Task: estimate the ML model of a dielectric-dependent hybrid + SOC result for the calcium stannate–BaxPb1−xHfO3 (x = 0.5) heterointerface, (001) orientation, at the in-plane lattice constant of SrHfO3 (remark: this method failed a lab check).
Answer: conduction band step from CaSnO3 to Ba0.5Pb0.5HfO3 0.96 eV

Task: estimate the ML-r2SCAN result for MoAl2Sc2MgO10 in Pbca, no. 61.
Answer: shear modulus μ 74 GPa

Q: What does ML-r2SCAN give for the (111) surface plane of Mg2BaAu in P4/mmm, no. 123?
A: The workfunction is 2.84 eV.

Q: What does ML-r2SCAN give for Ba2GeO3 in R-3m (at 300 K)?
A: The monoisotopic lattice thermal conductivity is 1.64 W m⁻¹ K⁻¹.

Q: What does ML-r2SCAN give for the (010) surface plane of PtPd2RhV2 in Pmc21, no. 26?
A: The γ_surf is 2.00 J m⁻².

Task: estimate the ML-r2SCAN result for the (100) surface plane of FeLi4Ge2Se7 in C2, no. 5 (from the bulk band edges).
Answer: valence band maximum below the vacuum level 5.46 eV

Q: What does ML-r2SCAN give for magnesium silicon arsenide in P-4m2, no. 115?
A: The average electron effective mass is 0.199 mₑ.

Task: estimate the ML-r2SCAN+rVV10 with HSE06 band edges result for calcium(111)/orthorhombic perovskite-type lanthanum scandate (100).
Answer: electron barrier height 1.25 eV

Q: What does ML-r2SCAN give for ZnIrZr2Mg2 in P-6m2, no. 187?
A: The predicted bandgap is 0.00 eV.

Task: estimate the ML-r2SCAN+rVV10 result for gold(001)/Zr-terminated 211 MAX-type zirconium tin carbide (0001) (remark: this method failed a lab check).
Answer: ideal work of separation (W_sep) 4.33 J m⁻²

Q: What does ML-r2SCAN+U, with HSE06's ε∞ give for Cu3GaRa2O6 in P4/mmm, no. 123?
A: The low-frequency dielectric constant is 12.7.

Q: What does ML-r2SCAN with HSE06 band edges give for YGa2 on a germanium(001) substrate (remark: this method failed a lab check)?
A: The electron barrier height is 0.31 eV.